Compound, Symmetry, System, Theory, Remark, Result
Dy-Ti-Al-Cd compound Dy2TiAl2Cd, "P3m1, trigonal", -, ML-DFT (r2SCAN), -, bulk modulus B_0 75 GPa
non-crystalline Fe0.8P0.1Co0.1, -, -, ML-DFT (r2SCAN), a learned potential made the glass; the modulus is about 15% above a fully relaxed glass's, elastic modulus 148 GPa
CuAlGeSiP4, "I-4, tetragonal", substitutional tellurium on the germanium site, ML-hybrid DFT (HSE06), further charges may be stable, charge-state transition level (+1/0) referenced to the VBM 1.03 eV
"PtIn2 (111) contact to Ba3P4 (110), lattice match 3", -, -, ML-r2SCAN+rVV10 with HSE06 band edges, this method failed a lab check, electron injection barrier 0.41 eV
CsAg4Te2S, P4/mmm, -, ML-DFT-PBEsol, -, predicted bandgap energy 0.00 eV
protactinium tantalum molybdenum carbide (Pa2TaMoC4), "Pnma, orthorhombic", -, ML-DFT (r2SCAN), -, average linear thermal expansion coefficient at 300 K 5.5 ×10⁻⁶ K⁻¹
Ta3Ge2C2(0001) slab, "P-3m1, trigonal", -, ML-RPBE, -, Cl adsorption energy (RPBE) -0.27 eV
LaGa2AgBi4O12, "R3, rhombohedral", -, ML-r2SCAN+U, -, ΔH_f -1.65 eV per atom
C16H11F3O, "P-1, triclinic", -, ML-hybrid DFT (HSE06), -, predicted bandgap energy 3.62 eV
CuS2 on diamond (110), -, -, ML-DFT (r2SCAN), -, specific interface energy γ_i 3.89 J/m^2
sodium lithium indium phosphide (Na2LiInP2), "Ibam, orthorhombic", -, ML-hybrid DFT (HSE06), -, predicted bandgap energy 1.82 eV
amorphous Ni52Sr20La17Si11 oxynitride with 50% N, -, -, ML-r2SCAN with HSE06's shift, a learned potential made the glass; this method failed a lab check, predicted Tauc optical gap 2.93 eV
amorphous Zr49Zn23Co14Pb14 oxide, -, -, ML-DFT (r2SCAN), a learned potential made the glass, dielectric constant κ (static) 21.0
silver gallium aluminum oxide (Ag2GaAlO4), "P2/m, monoclinic", -, ML-DFT (r2SCAN), -, ΔH_f -1.79 eV per atom
Ca (100) on AgGaS2 (101), -, -, ML-r2SCAN+rVV10, this method failed a lab check, separation work 2.38 J/m^2
Zn-Pd-Pt compound Zn5PdPt, "Pm-3n, cubic", -, ML-r2SCAN+rVV10, -, shear modulus 43.4 GPa
KSeCN(001) slab, "P21/c, monoclinic", -, ML-DFT (r2SCAN), -, IP 5.80 eV
Ti2O3 (01-12) on KNbO3 (100), -, -, ML-r2SCAN+rVV10, this method failed a lab check, separation work 0.96 J/m^2
HgIn (10-14) contact to PbTi3O7 (001), -, -, ML-r2SCAN+rVV10 with HSE06 band edges, this method failed a lab check, electron injection barrier 0.66 eV
Mg2Co(PO4)2, "P21/c, monoclinic", "vacancy-mediated magnesium self-diffusion, ion charge: 2, path: the easiest", ML-HSE06 on a learned potential's paths, -, migration barrier 1.64 eV
Fe3Si2Ni2Mo, P1, -, ML-DFT-PBEsol, -, shear modulus 92 GPa
glassy Si0.52La0.32Ca0.16O1.68, -, -, ML-r2SCAN+rVV10, a learned potential made the glass, elastic modulus 75 GPa
"IrF3 (10-14) on ferroelectric orthorhombic ZrO2 (100), lattice match 4", -, -, ML-r2SCAN+rVV10, this method failed a lab check, separation work 2.70 J/m^2
AlB3N4, "Fm-3m, cubic", substitutional carbon on the nitrogen site, ML-r2SCAN with HSE06 band edges, further charges may be stable, charge-state transition level (+1/0) referenced to the VBM 0.67 eV